According to ML-r²SCAN+rVV10, cubic BaZrO3 (110)/trigonal SiO2 (10-10), coincidence cell 2 has an interfacial dipole of -2.20 eV. According to ML-r²SCAN+rVV10, Pm-3m Ni3Ge(100) on R-3c Cr2O3(01-12) has an interfacial dipole of 0.84 eV.